ML-r2SCAN predicts that Ag4PtMg5 (space group P4/mmm) has a maximum Drude plasma frequency of 7.68 eV.
ML-r2SCAN gives FeMn2MgC (space group P4/mmm) a maximum Drude plasma frequency of 2.55 eV.
ML-r2SCAN gives Sn3Ni2Ti (space group I4/mmm) a maximum Drude plasma frequency of 3.90 eV.
ML-r2SCAN gives CaMgCu2Ge2 (space group P-3m1) a maximum Drude plasma frequency of 5.38 eV.
ML-r2SCAN predicts that In2Ir2Pd (space group R-3m) has a maximum Drude plasma frequency of 5.75 eV.
ML-r2SCAN predicts that Sc2B3O (space group R-3m) has a maximum Drude plasma frequency of 4.60 eV.
ML-r2SCAN predicts that Au6Ga6V2Ti5Sc (space group P6/mmm) has a maximum Drude plasma frequency of 2.14 eV.
ML-r2SCAN gives Al9Fe3Gd (space group C2/m) a maximum Drude plasma frequency of 3.75 eV.
ML-r2SCAN gives NdNiP (space group P63/mmc) a maximum Drude plasma frequency of 3.54 eV.
ML-r2SCAN gives Ag2CoIr9 (space group P4/mmm) a maximum Drude plasma frequency of 4.85 eV.
ML-r2SCAN predicts that Sn5CoLa3 (space group P-62m) has a maximum Drude plasma frequency of 2.68 eV.
ML-r2SCAN predicts that Ni2MnPd (space group P4/mmm) has a maximum Drude plasma frequency of 6.16 eV.
ML-r2SCAN predicts that Sc6GaRhLa2 (space group P4mm) has a maximum Drude plasma frequency of 2.49 eV.
ML-r²SCAN+U predicts that ReMnIn2O6 (space group I4/m) has a maximum Drude plasma frequency of 1.48 eV.
ML-r2SCAN predicts that Ni2NbP2 (space group P4/nmm) has a maximum Drude plasma frequency of 3.50 eV.
ML-r2SCAN gives IrPtCaAs2 (space group P4/nmm) a maximum Drude plasma frequency of 4.32 eV.
ML-r2SCAN gives La6TmIn3Ga5Co12Au (space group P-3m1) a maximum Drude plasma frequency of 2.17 eV.
ML-r2SCAN predicts that MgTiAl2 (space group P4/mmm) has a maximum Drude plasma frequency of 3.71 eV.
ML-r2SCAN gives Zn4Tm6Si3Ge3 (space group Imma) a maximum Drude plasma frequency of 2.96 eV.
ML-r2SCAN predicts that Zr6TaSc (space group P4/mmm) has a maximum Drude plasma frequency of 4.05 eV.
ML-r2SCAN gives Ni2Pd5Pt (space group I4/mmm) a maximum Drude plasma frequency of 6.05 eV.
ML-r2SCAN gives Ca2ZrPd (space group P4/mmm) a maximum Drude plasma frequency of 3.56 eV.
ML-r2SCAN predicts that Al4PdFe3 (space group P4/mmm) has a maximum Drude plasma frequency of 3.32 eV.
ML-r2SCAN gives Hf4Mn2NiPt (space group Cm) a maximum Drude plasma frequency of 2.90 eV.
ML-r2SCAN predicts that VFe9Hg2 (space group P4/mmm) has a maximum Drude plasma frequency of 4.34 eV.
ML-r²SCAN+rVV10 predicts that Ni2NbAs3 (space group P-6m2) has a maximum Drude plasma frequency of 4.24 eV.
ML-r2SCAN gives AlScBa (space group Cmcm) a maximum Drude plasma frequency of 2.53 eV.
ML-r²SCAN+rVV10 predicts that VNb2TaSe8 (space group R3m) has a maximum Drude plasma frequency of 1.92 eV.
ML-r2SCAN predicts that Ca2Nb7V3 (space group P2/m) has a maximum Drude plasma frequency of 3.32 eV.
ML-r2SCAN predicts that Cu4Ni3Nb2 (space group Fmmm) has a maximum Drude plasma frequency of 3.87 eV.
ML-r²SCAN+rVV10 gives Tl4UPu3S8 (space group R-3m) a maximum Drude plasma frequency of 0.37 eV.
ML-r2SCAN predicts that AuRe4Ga2V2AlLa (space group I4/mmm) has a maximum Drude plasma frequency of 3.44 eV.